{"compound": "Ba4Sc3Ti3CuO16", "space_group": "#2", "method": "ML-r²SCAN", "compression modulus [GPa]": 141}
{"compound": "Sc4Pd2Sn3", "space_group": "#12", "method": "ML-r²SCAN", "compression modulus [GPa]": 89}
{"compound": "SrLaTa4", "space_group": "#74", "method": "ML-r²SCAN", "compression modulus [GPa]": 60}
{"compound": "Sc3NS2", "space_group": "#164", "method": "ML-r²SCAN", "compression modulus [GPa]": 132}
{"compound": "ZnZrAs2", "space_group": "#141", "method": "ML-r²SCAN", "compression modulus [GPa]": 98}
{"compound": "AuMg2AgCu", "space_group": "#107", "method": "ML-r²SCAN", "compression modulus [GPa]": 89}
{"compound": "AuOs2O6", "space_group": "Immm", "method": "ML-r2SCAN+U", "compression modulus [GPa]": 218}
{"compound": "NiV2O6", "space_group": "#15", "method": "ML-r²SCAN", "compression modulus [GPa]": 67}
{"compound": "Dy2Mg2NbGaNi", "space_group": "#221", "method": "ML-r²SCAN", "compression modulus [GPa]": 78}
{"compound": "Ca4PtZn5", "space_group": "#123", "method": "ML-r²SCAN", "compression modulus [GPa]": 47.6}
{"compound": "Ac2Be2SiGe", "space_group": "#71", "method": "ML-r²SCAN", "compression modulus [GPa]": 72}
{"compound": "AuPt5", "space_group": "Cmmm", "method": "ML-r²SCAN", "compression modulus [GPa]": 246}
{"compound": "NaSr3SiS3", "space_group": "#2", "method": "ML-r²SCAN", "compression modulus [GPa]": 39.9}
{"compound": "Ag2HgSiSe4", "space_group": "#1", "method": "ML-r2SCAN+D4", "compression modulus [GPa]": 42.9}
{"compound": "Sc2PdGe3", "space_group": "Pmmn", "method": "ML-r²SCAN", "compression modulus [GPa]": 104}
{"compound": "RbAlPo2", "space_group": "#15", "method": "ML-r²SCAN", "compression modulus [GPa]": 14.0}